Surrogate-model predictions

Task: estimate the ML-HSE result for Y replacing Hf paired with W replacing Hf in HfO₂ (space group No. 29) (remark: shallow levels aren't counted).
Answer: trap level Et − Ev (2-/4-) 5.27 eV